Estimates, from a fitted model

For each compound: ML-estimated modulus of compression [GPa]; ML-estimated shear modulus [gigapascals]; ML-estimated melting point [K]; ML-estimated ΔH_f [eV/at.]; ML-estimated volume per atom [Å³ per atom]
Al0.9Ga0.1, 76, 31.2, 814, -0.05, 16.87
ZnSn2, 54, 22.1, 493, -0.03, 24.1
Al1 Co1 Fe1, 157, 79, 1613, -0.34, 12.02
P3 Te4, 22.7, 14.0, 630, 0.03, 28.1
monoclinic Cd0.8Si0.2 (P21/c), 59, 17.8, 614, 0.03, 21.2
Cu1 Mn1 O1, 104, 39.7, 1494, -1.15, 12.27
Al0.31Ga1.69O3, 187, 85, 1922, -2.44, 10.33
CdP2H6S7, 14.7, 7.7, 553, -0.30, 17.70
Eu4 Hg3 S9, 63, 22.3, 1373, -1.44, 24.2
S1 Se1 Si1, 15.5, 8.4, 939, -0.72, 26.3
LiTiSi2O6, 118, 63, 1666, -3.08, 10.56
LaTeO3F, 61, 30.1, 1352, -2.72, 15.71
Rb0.8K0.2F, 28.8, 13.7, 1018, -2.89, 21.9
CaCuGeBF11, 31.4, 18.7, 737, -2.89, 12.97
Fe4 Ir2 O9, 214, 73, 1637, -1.38, 10.45
Cd1 F7 K1 Zn2, 68, 27.1, 1130, -2.68, 13.59
Nd2.58Ca2.42Ge4, 61, 40.5, 1729, -0.85, 25.4
Co4 O1, 169, 61, 1501, -0.34, 10.88
RuS1.77Se0.2, 182, 122, 1791, -0.68, 15.00
Pd2FeSn, 146, 37.4, 1366, -0.40, 15.48
Sb0.012As0.988, 40.4, 30.9, 855, 0.00, 22.0
TiSO, 90, 46.4, 1585, -2.31, 14.86
Ba1 Cu3 O12 Ti4, 177, 95, 1755, -2.61, 10.62
Rh0.94Pt0.06, 266, 137, 2065, 0.02, 13.89
Eu0.95Al0.05WO4, 67, 35.8, 1540, -2.83, 14.37
Zr0.9Y0.1O1.971, 182, 81, 2356, -3.78, 11.63
Rh3 Te7, 96, 49.5, 1340, -0.41, 23.1
rhombohedral Mg1 O3 P1 (R-3c), 106, 61, 1427, -2.81, 11.19
F3 Mn1 Ta1, 90, 34.3, 1259, -2.40, 13.68
GdPd2.75Ni0.25P0.44, 140, 50.0, 1610, -0.88, 16.51
K6 O6 Te1, 38.8, 16.4, 1145, -1.68, 19.17
Al1 Sn1 Ta2, 156, 67, 1822, -0.17, 18.23